ML-r²SCAN+rVV10 with HSE06 band edges predicts that t-HfO2(001) covered by AgSbF6(100), coincidence cell 2 has a barrier height for holes going from the film to the substrate of 0.15 eV.